## Zr$_{31.9}$La$_{1.7}$O$_{66.4}$ glass
ML-DFT (r2SCAN) results
remark: a learned potential made the glass
static dielectric constant: 24.4

## Al$_{31.2}$Zr$_{5.4}$Si$_{1.9}$O$_{61.5}$ glass
ML-DFT (r2SCAN) results
remark: a learned potential made the glass
static dielectric constant: 10.2

## Sc$_{25.6}$Zr$_{12}$O$_{62.4}$ glass
ML-DFT (r2SCAN) results
remark: a learned potential made the glass
static dielectric constant: 21.9

## Si$_{19.7}$Y$_{13.8}$B$_{8.4}$O$_{29.1}$N$_{29.1}$ glass
ML-DFT (r2SCAN) results
remark: a learned potential made the glass
static dielectric constant: 11.3

## In$_{28.51}$Ga$_{10.84}$Zn$_{0.8}$O$_{59.84}$ glass
ML-DFT (r2SCAN) results
remark: a learned potential made the glass
static dielectric constant: 15.0

## Sb$_{2}$P$_{3}$ glass
ML-DFT (r2SCAN) results
remark: a learned potential made the glass
static dielectric constant: 29.3

## Sn$_{18.8}$Ga$_{8.9}$W$_{5.3}$O$_{66.9}$ glass
ML-DFT (r2SCAN) results
remark: a learned potential made the glass
static dielectric constant: 13.5

## B$_{30.2}$Al$_{6.5}$Zn$_{4.1}$O$_{59.2}$ glass
ML-DFT (r2SCAN) results
remark: a learned potential made the glass
static dielectric constant: 4.77